Estimated by a model fitted to DFT

When a complex of a Ga_Al substitution and tungsten replacing an aluminum atom in wurtzite AlN in P63mc is calculated with estimated HSE06 (remark: shallow levels aren't counted), the E(+1/0) − E_VBM is 3.92 eV. When a boron atom occupying a titanium site paired with a carbon atom occupying an oxygen site in anatase TiO2 is calculated with ML-estimated HSE06, the complex binding energy with E_F at the conduction band's bottom is 0.3 eV. When B_i [-1] in GaN (wurtzite) is calculated with surrogate r2SCAN, the diffusion barrier is 1.78 eV. When a complex of Lu on the Hf site and a missing O atom in polar orthorhombic HfO2 is calculated with ML-predicted HSE06, the binding energy (positive if they attract) (Lu_Hf(-1) + v_O(+1) → Lu_Hf–v_O(0)) is 0.51 eV. We ran ML-predicted HSE06 on Y on Si's site next to interstitial Li in quartz (SiO2) in P3221 and found that its binding energy of the neutral pair is 7.01 eV. When the first-neighbour pair formed by Nb at a site normally held by Zr and an extra Fe atom between lattice sites in monoclinic ZrO2 is calculated with surrogate HSE06, the binding energy associated with Nb_Zr(+1) + Fe_i(0) → Nb_Zr–Fe_i(+1) is 0.28 eV. When Y occupying one La site with one W atom in place of a host La atom as its nearest neighbour in hexagonal La2O3 is calculated with ML-estimated HSE06, the binding energy, neutral complex from neutral partners is 0.13 eV. When the interstitial Co atom carrying total charge +3 in hafnon, HfSiO4 is calculated with surrogate r2SCAN, the rate-limiting migration barrier is 1.1 eV. When vacancy-assisted O on C sites (with V_C), q = -2 in SiC (3C) is calculated with ML-predicted r2SCAN, the diffusion barrier is 4.14 eV. We ran surrogate HSE06 on the Au_Ge-O_i complex in zinc-blende SiGe (an ordered alloy) (remark: shallow levels aren't counted) and found that its +1/0 level below the conduction band minimum is 1.06 eV. We ran surrogate HSE06 on the C_N-Mg_B complex in zinc-blende BN and found that its complex binding energy, C_N(+1) + Mg_B(+1) → C_N–Mg_B(+2) is 1.57 eV. We ran ML-HSE06 on Re on In's site next to Zn on Ga's site in In0.5Ga0.5As, with In and Ga in alternate (001) planes (the real alloy is mostly random) and found that its neutral-state association energy is 0.84 eV. When Au_i^+3 in YF3 in Pnma (orthorhombic) is calculated with ML-r2SCAN, the hopping barrier for long-range diffusion is 1.99 eV. We ran estimated HSE06 on a complex of palladium at a silicon site and interstitial lithium in Si-I and found that its neutral complex dissociation energy is 0.97 eV. When the Al_Mo-S_i pair in 2H-MoS2 in P63/mmc is calculated with ML-estimated HSE06 (remark: shallow levels aren't counted), the transition level above valence band (-1/-2) is 1.24 eV. When the +2 state of the interstitial Ti atom in bixbyite In2O3 is calculated with ML-estimated HSE06, the activation energy for migration is 1.59 eV. When the B_Hf-S_O complex in Hf0.5Zr0.5O2 in hafnia's polar orthorhombic form, with Hf and Zr in alternate (001) planes is calculated with surrogate HSE06 (remark: shallow levels aren't counted), the energy of the +7/+5 transition above the valence band top is 0.93 eV. We ran ML-HSE06 on the Au_C-Be_C complex in cubic diamond (C) (remark: shallow levels aren't counted) and found that its position of the 0/-1 level above the VBM is 2.4 eV. When the As_Ga-Y_Ga pair in zinc-blende GaAs is calculated with estimated HSE06, the pair binding energy at total charge +1 is 0.1 eV. When Mo at a site normally held by In next to C substituting for In in zinc-blende InP in F-43m is calculated with ML-predicted HSE06 (remark: shallow levels aren't counted), the distance of the +2/+1 level below the conduction band is 0.42 eV. We ran estimated HSE06 on the Al_In-Y_Ga complex in InGaZnO4 in P2/m (an ordered alloy) (remark: shallow levels aren't counted) and found that its transition level above valence band (+1/0) is 0.24 eV. We ran ML-HSE06 on substitutional As on the O site directly beside La substituting for Al in alpha-Al2O3 (remark: shallow levels aren't counted) and found that its 0/-1 ionization level above the VBM is 3.94 eV. We ran ML-estimated HSE06 on the nearest-neighbour pair of N at an interstitial site and the S-on-O substitution in β-Ga2O3 (remark: shallow levels aren't counted) and found that its energy of the +1/0 transition above the valence band top is 2.69 eV. When a complex of cadmium replacing a zinc atom and an oxygen vacancy in wurtzite ZnO in P63mc is calculated with ML-HSE06, the binding energy (positive if they attract) (Cd_Zn(0) + v_O(+2) → Cd_Zn–v_O(+2)) is 0.26 eV. We ran estimated HSE06 on a K_i interstitial beside La substituting for Si in orthorhombic Si2N2O and found that its binding energy (positive if they attract) (Fermi level at the valence band's top) is 0.1 eV. We ran ML-estimated HSE06 on a nearest-neighbor pair of interstitial fluorine and a C_O substitution in bixbyite Y2O3 and found that its binding energy for all-neutral constituents is 3.55 eV. We ran surrogate HSE06 on the Mn_i-O_i complex in GaSb-I (remark: shallow levels aren't counted) and found that its +2/+1 charge-state transition energy above the VBM is 0.02 eV. We ran ML-estimated r2SCAN on the Re_Cd-V_Cd pair in the -2 charge state in CdTe (zinc-blende) and found that its hopping barrier for long-range diffusion is 1.55 eV. We ran surrogate HSE06 on Na at a site normally held by Si directly beside the Mg_Si substitutional defect in β-Si3N4 (remark: shallow levels aren't counted) and found that its transition level above valence band (+1/0) is 0.46 eV. When Sr(i) in the +2 charge state in MgO in Fm-3m (rock-salt) is calculated with estimated HSE06, the kinetic barrier to long-range diffusion is 2.21 eV. When Sn migration by the interstitial mechanism in ZrSiO4 in I41/amd (zircon-type, charge 0) is calculated with estimated r2SCAN, the rate-limiting migration barrier is 0.36 eV. When Pt_Nb with a neighbouring V_Nb in bcc Nb is calculated with ML-r2SCAN, the kinetic barrier to long-range diffusion is 1.38 eV.